These calculated values have been blurred a little, so none is exact

With approximate r²SCAN, we obtain for B migration by the interstitial mechanism in AlN (P63mc) (wurtzite, charge -1, unpaired electrons: 2) (remark: If the spin changes on the way, to 0 unpaired electrons, the barrier in r2SCAN could be as low as 0.70 eV; In HSE06 the form with 0 unpaired electrons is 0.08 eV lower, and its own barrier is 0.64 eV) a migration barrier within the (0 0 1) plane of 2.08 eV. Calculations on migration of the Fe interstitial in rhombohedral yttrium oxyfluoride (charge state +1, unpaired electrons: 3) with approximate r²SCAN yield a migration barrier within the (0 0 1) plane of 2.59 eV. Calculations on V_{Ge}-mediated Hf_{Ge} diffusion in rutile germania (charge state -4) with approximate HSE06 yield a barrier to migration in the [1 1 0] direction of 2.88 eV. With approximate r²SCAN, we obtain for Ge migration by the interstitial mechanism in C (Fd-3m) (diamond-cubic, charge 0, unpaired electrons: 2) (remark: If the spin changes on the way, to 0 unpaired electrons, the barrier in r2SCAN could be as low as 7.22 eV, or lower if opposite spins part; If the spin changes on the way, to 0 unpaired electrons, the barrier in HSE06 could be as low as 7.20 eV, or lower if opposite spins part) a migration barrier in all three dimensions of 8.17 eV. With approximate r²SCAN, we obtain for As migration by the interstitial mechanism in Al2O3 (R-3c) (corundum, charge +5) (remark: r2SCAN's barrier changed by +0.56 eV from the smaller supercell to the larger, so it may not be converged in the cell's size) a migration barrier in all three dimensions of 3.85 eV. With approximate HSE06, we obtain for migration of the Ge interstitial in ordered ferroelectric Hf0.5Zr0.5O2 (charge state 0) a barrier to migration in the [0 0 1] direction of 1.5 eV. With approximate r²SCAN, we obtain for migration of the Ta interstitial in hexagonal lanthana (charge state +5) a migration barrier within the (0 0 1) plane of 1.47 eV. Calculations on migration of the Fe interstitial in rutile titania (charge state +3, unpaired electrons: 3) with approximate r²SCAN (remark: The test that the top is a first-order saddle didn't settle; If the spin changes on the way, to 5 unpaired electrons, the barrier in r2SCAN could be as low as 0.20 eV; In HSE06 the form with 5 unpaired electrons is 0.30 eV lower, and its own barrier is 0.24 eV) yield a barrier to migration in the [0 0 1] direction of 1.08 eV. Calculations on migration of the B interstitial in rhombohedral lithium tantalate (charge state +3) with approximate HSE06 yield a barrier to migration in the [1 2 -1] direction of 1.27 eV. With approximate r²SCAN, we obtain for V_{S}-mediated Cl_{S} diffusion in zincblende zinc sulphide (charge state +3) (remark: The guest and the vacancy have formal charges of one sign, so they may repel, and be kept together only by the definition) a migration barrier in all three dimensions of 1.3 eV. Calculations on migration of the W interstitial in zincblende indium(III) phosphide (charge state +1, unpaired electrons: 1) with approximate r²SCAN (remark: The search reached its limit of time before it had tried every likely hop, so a lower path is likelier than usual; If the spin changes on the way, to 3 unpaired electrons, the barrier in r2SCAN could be as low as 0.95 eV; If the spin changes on the way, to 3 unpaired electrons, the barrier in HSE06 could be as low as 0.78 eV) yield a migration barrier in all three dimensions of 1.04 eV. With approximate HSE06, we obtain for Sc migration by the vacancy mechanism in ZnSe (F-43m) (zinc-blende, on Zn's site, paired with a vacancy of Zn, charge -1) a migration barrier in all three dimensions of 1.21 eV. With approximate r²SCAN, we obtain for migration of the O interstitial in hexagonal boron nitride (charge state 0) a migration barrier within the (0 0 1) plane of 0.12 eV. With approximate HSE06, we obtain for migration of the vanadium interstitial in bulk 2H-molybdenum disulphide (charge state +2, unpaired electrons: 3) (remark: r2SCAN's barrier changed by -0.14 eV from the smaller supercell to the larger, so it may not be converged in the cell's size) a migration barrier within the (0 0 1) plane of 1.37 eV. With approximate r²SCAN, we obtain for Mo migration by the vacancy mechanism in TiSi2 (Fddd) (C54, on Ti's site, paired with a vacancy of Ti) (remark: In r2SCAN the search met a form with two or more host atoms on other elements' sites, 1.2 eV under the path's top) a migration barrier in all three dimensions of 4.87 eV. With approximate r²SCAN, we obtain for migration of the Ar interstitial in monoclinic zirconium dioxide (charge state 0) a migration barrier within the (1 0 0) plane of 2.51 eV.